Estimated by a model fitted to DFT

Within surrogate r2SCAN+rVV10, TaN(10-11) (P-62m) on Co2MnSi(110) (Fm-3m) is found to have a work of separation per unit area of 3.01 J m-2.

Pa(101) (I4/mmm) on Sr3As4(110) (Fdd2) was studied in surrogate r2SCAN+rVV10 (remark: this method failed a lab check: work of separation), where its work of separation per unit area equals 2.67 J m-2.

Within surrogate r2SCAN+rVV10, Cd(0001) (P63/mmc) on 4H SiC(0001)B (remark: this method failed a lab check: work of separation) is found to have a work of separation per unit area of 2.11 J m-2.

Within surrogate r2SCAN+rVV10, BaF2(110) (Fm-3m) on AlInAs2(112) (P-4m2) [zincblende (110)] is found to have a work of separation per unit area of 0.89 J m-2.

SiTe2(0001) (P-3m1) on ScPtSb(110) (F-43m) was studied in surrogate r2SCAN+rVV10 (remark: this method failed a lab check: work of separation), where its work of separation per unit area equals 0.94 J m-2.

Ta2GaC(0001) (P63/mmc) on Sr2NI(11-20) (R-3m) was studied in surrogate r2SCAN+rVV10 (remark: this method failed a lab check: work of separation), where its work of separation per unit area equals 1.21 J m-2.

Ag(111) (Fm-3m) on ScTaO4(010) (P2/c) was studied in surrogate r2SCAN+rVV10 (remark: this method failed a lab check: work of separation), where its work of separation per unit area equals 0.68 J m-2.

Within surrogate r2SCAN+rVV10, Cu3Au(100) (Pm-3m) on Cr5B3(001) (I4/mcm) is found to have a work of separation per unit area of 4.54 J m-2.

LaGaO3(010) (orthorhombic perovskite type) with a Pb(001) overlayer was studied in surrogate r2SCAN+rVV10 (remark: this method failed a lab check: a work of adhesion's change between two substrates), where its interface separation energy equals 1.18 J m-2.

Pnma IrSi(101) on Fm-3m Cs2GeF6(111) was studied in surrogate r2SCAN+rVV10 (remark: this method failed a lab check: work of separation), where its work of separation per unit area equals 0.29 J m-2.

Within surrogate r2SCAN+rVV10, Pm-3m SmRh(110) on P63/mmc V2AlC(0001) is found to have a work of separation per unit area of 3.69 J m-2.

Cu3Ge(001) (Pmmn) on Cu3Al(021) (Pmmn) was studied in surrogate r2SCAN+rVV10, where its work of separation per unit area equals 3.12 J m-2.

Fm-3m Al(100) on I41/amd WB(112) was studied in surrogate r2SCAN+rVV10, where its work of separation per unit area equals 3 J m-2.

I4/mcm Ba3SiO5(112) on Fddd Sc2S3(001) was studied in surrogate r2SCAN+rVV10, where its work of separation per unit area equals 0.7 J m-2.

Within surrogate r2SCAN+rVV10, W(110) (Im-3m) on Pd(111) (Fm-3m) is found to have a work of separation per unit area of 5.32 J m-2.

Li(111) (Im-3m) on MoP(10-10) (P-6m2) was studied in surrogate r2SCAN+rVV10, where its work of separation per unit area equals 2.47 J m-2.

Within surrogate r2SCAN+rVV10, Hf5Ge3(10-10) (P63/mcm) on Ta2B(101) (I4/mcm) is found to have a work of separation per unit area of 5.19 J m-2.

HfO2(001) (P42/nmc) on In2O3(100) (Ia-3) was studied in surrogate r2SCAN+rVV10, where its work of separation per unit area equals 1.92 J m-2.

TiAlN2(001) (P4/mmm) [rock salt (100)] on Co2FeAl(111) (Fm-3m) was studied in surrogate r2SCAN+rVV10, where its work of separation per unit area equals 3.3 J m-2.

Rh(100) (Fm-3m) on CrO2(110) (P42/mnm) was studied in surrogate r2SCAN+rVV10, where its work of separation per unit area equals 2.31 J m-2.

Nb3Au(110) (Pm-3n) on TiSi2(021) (Cmcm) was studied in surrogate r2SCAN+rVV10, where its work of separation per unit area equals 4.21 J m-2.

Within surrogate r2SCAN+rVV10, MgPd(100) (Pm-3m) on LaOBr(001) (P4/nmm) (remark: this method failed a lab check: work of separation) is found to have a work of separation per unit area of 0.52 J m-2.

V3Sb(100) (Pm-3n) on NdCd(100) (Pm-3m) was studied in surrogate r2SCAN+rVV10, where its work of separation per unit area equals 2.88 J m-2.

CuTe(001) (Pmmn) on In(110) (I4/mmm) was studied in surrogate r2SCAN+rVV10, where its work of separation per unit area equals 0.43 J m-2.